# Surrogate-model predictions for materials that may not exist (not calculations)

Sr2Ir4InAs3 (space group P-4m2) by ML-r²SCAN → imaginary part of the dielectric constant due to interband transitions at 2 eV 16
Al2In4SnIr3 (space group Fmm2) by ML-r²SCAN → imaginary part of the dielectric constant due to interband transitions at 2 eV 15